Machine-learning estimates, not calculations

compound, method, work of separation [J m-2]
Cmcm DyCl₃ (001)/R-3m GaGeTe (0001), ML-predicted r2SCAN+rVV10, 0.14